Estimates only: a machine-learned model predicted what each named method would give, and no value below is a calculation or measurement. Some random noise has been added.

Entry for the CoSi (FeSi type)/SiGe(001) heterointerface hosting a single As atom replacing Si (remark: an idealized interface): surrogate r2SCAN segregation energy (final minus initial energy as the dopant leaves the semiconductor interior for the best interface site) = -0.86 eV.
The entry for the Ru interstitial and S occupying one Ge site in adjacent positions in the SiGe, ordered as zinc blende (the real alloy is random) lattice (remark: all defects neutral) records the surrogate HSE06 binding energy as 1.8 eV.
Note that the surrogate r2SCAN+rVV10 relaxed work of adhesion for Ti(0001) on rutile-type ZnF2(100) with Mg at a coverage of 0.80 ML where the two meet (remark: this method has passed no lab check, and failed one on pairs that react) is about 2.0 J/m².
The surrogate HSE06 result for the defect binding energy (pair and separate parts all uncharged, positive means bound) of the N interstitial immediately neighbouring vanadium on the Si sublattice in SiGe, ordered as zinc blende (the real alloy is random) is about 2.3 eV.
The surrogate r2SCAN value of the work of separation (relaxed, with the impurity staying on whichever surface gives the lower energy) for an interface holding Cl at 12.4 atoms per nm² between Sb(0001) and monazite-type LaPO4(010) (remark: not checked against measurements) is 0.1 J/m2.
The short answer is that the surrogate HSE06 defect binding energy (pair and separate parts all uncharged, positive means bound) for the 1NN complex of a single C atom replacing O with Pd on the Zn sublattice in wurtzite ZnO is about 3.4 eV.
What does surrogate HSE06 give for the pairing energy (isolated neutral defects minus neutral pair, positive if bound) of C substituting for Al immediately neighbouring Zn at an interstitial site in AlAs? 1.9 eV.
In the surrogate HSE06 description of a defect pair in SiGe, ordered as zinc blende (the real alloy is random) with As at a site normally held by Si next to the Co_i defect, the neutral complex binding energy is about 0.54 eV.
The neutral-state binding energy for a defect pair in SiGe with substitutional Ca on the Ge site next to Pd substituting for Ge, according to surrogate HSE06, is about 0.78 eV.
Surrogate r2SCAN+rVV10 relaxed interfacial work of separation for the interface between Au(001) and rutile-type ZnF2(110) containing Zr at a dose of 1.1e15 cm^-2 (remark: this method failed a lab check: a work of adhesion's change between two substrates): 2.4 J/m2.
Surrogate r2SCAN | a single Mn interstitial at the buried interface of amorphous Hf0.7Al0.3O1.59N0.18-covered SiGe(001) (remark: an idealized interface; a learned potential made the glass) | interface segregation energy (lowest-energy interface site minus semiconductor bulk site) | about -0.5 eV
For reference, the surrogate r2SCAN bulk-to-interface transfer energy (dopant energy at the best interface site minus that in the semiconductor) for the Zn interstitial placed at the PtGe-on-Si(111) interface (remark: an idealized interface) is about -1.9 eV.
When a film of Ti(0001) on bismite-type Bi2O3(-101) with 9.9e14 O atoms per square centimetre at the interface (remark: not checked against measurements) is treated with surrogate r2SCAN, the interfacial work of separation is 3.41 J/m2.
Surrogate HSE06 pair binding energy (neutral charge states, negative if unbound) for the nearest-neighbour configuration of Y occupying one Si site and a single Co interstitial in SiGe: 1.83 eV.
Within surrogate r2SCAN+rVV10, the work of adhesion (energy per area to part the interface into relaxed surfaces, leaving the impurity where the energy is lower) for Na(110) on rhombohedral perovskite-type LaAlO3(10-10) with Al at 7.1 atoms per nm² where the two meet (remark: this method failed a lab check: a work of adhesion's change between two substrates) comes to about 0.5 J/m².
